| crystal | symmetry | system | functional | remark | result |
|---|---|---|---|---|---|
| Pnma IrSi(101) on I41/amd HfSiO4(110), fit 2 | - | - | ML-r2SCAN+rVV10 with HSE06 band edges | this method failed a lab check | n-type SBH 2.47 eV |
| Ti$_3$GeC$_2$(10$\bar{1}$0) surface | P6$_3$/mmc, hexagonal | - | an ML model of the study of adsorption in HSE06 (starting from r2SCAN's structures) | - | HSE06-calculated fluorine adsorption energy ΔE_F -1.48 eV |
| Y2Hf8Ni3P7 | I-4m2 | (116) surface | ML-DFT-r2SCAN | - | E$_{surf}$ 1.73 J m⁻² |
| V$_8$SeC$_4$(20$\bar{3}$) surface | C2/m, monoclinic | - | ML-RPBE | - | DFT (RPBE) adsorption energy for H* -0.95 eV |
| Zr$_2$Cu$_{14}$Si$_3$Ni | Im$\bar{3}$m, cubic | - | ML-DFT-r2SCAN | - | compression modulus 162 GPa |
| TiMn4Al | F-43m | - | ML-DFT-r2SCAN | - | compression modulus 86 GPa |
| LiCo$_2$F$_6$ | Pc, monoclinic | - | ML-DFT-HSE06 | - | predicted E$_{gap}$ 2.10 eV |
| Ni$_4$Ir$_2$Cu$_2$C | P4/mmm, tetragonal | - | ML-DFT-HSE06 | - | predicted E$_{gap}$ 0.00 eV |
| NiBi$_2$ in contact with β-Ga$_2$O$_3$(100) | - | - | ML-r2SCAN with HSE06 band edges | this method failed a lab check | n-type SBH 0.40 eV |
| YMgNi$_{10}$ | Pmmm, orthorhombic | - | ML-DFT-r2SCAN | - | ω$_p$ 4.29 eV |
| monolayer GeS on PdBi2 | - | - | ML-r2SCAN+rVV10 with HSE06 band edges | this method failed a lab check | n-type SBH 0.83 eV |
| Y$_2$Mg$_{12}$Pt$_7$(21$\bar{3}$1) surface | P$\bar{6}$, hexagonal | - | ML-DFT-r2SCAN | - | E$_{surf}$ 1.17 J m⁻² |
| AgPt2S3 | P-3m1 | - | ML-DFT-r2SCAN | - | shear modulus μ 25.8 GPa |
| Pb in contact with O-terminated diamond(110) | - | - | ML-DFT-r2SCAN | - | interfacial energy 1.25 J m⁻² |
| Sn$_7$GeO$_{16}$ | Immm, orthorhombic | Sb at the Ge position ($\mathrm{Sb_{Ge}}$) | ML-DD-RSH-CAM | further charges may be stable | (1+/0) defect level above the top of the valence band 4.09 eV |
| LiNi$_4$O$_5$ | P2$_1$/m, monoclinic | - | ML-DFT-r2SCAN | - | formation energy from the elements -1.31 eV per atom |
| film of Hf(0001) on ZrO2-ended BaZrO$_3$(001) | - | - | ML-r2SCAN+rVV10 | this method failed a lab check | work of separation (WoS) 1.87 J m⁻² |
| GeBr$_2$ | Fdd2, orthorhombic | - | ML-DFT-HSE06 | - | predicted E$_{gap}$ 3.27 eV |
| film of CuPd(110) on BaO(001) | - | - | ML-r2SCAN+rVV10 | this method failed a lab check | work of separation (WoS) 1.08 J m⁻² |
| ZrNbGe | I4/mmm, tetragonal | - | ML-DFT-PBEsol | - | compression modulus 157 GPa |
| La2CuRuO6 | C2/m | - | ML-DFT-HSE06 | - | predicted E$_{gap}$ 1.63 eV |
| amorphous Ga$_{0.9}$La$_{0.1}$O$_{1.09}$N$_{0.27}$/GaN interface | - | - | ML-r2SCAN with hybrid band edges | a learned potential made the glass; this method failed a lab check | electron barrier from GaN into Ga$_{0.9}$La$_{0.1}$O$_{1.09}$N$_{0.27}$ 0.43 eV |
| WRh | Pmma | (001) surface | ML-DFT-r2SCAN | - | O adsorption energy (r2SCAN) -1.07 eV |
| C$_{11}$H$_9$BrN$_2$O$_2$ | P$\bar{1}$, triclinic | - | ML-DFT-HSE06 | - | predicted E$_{gap}$ 3.47 eV |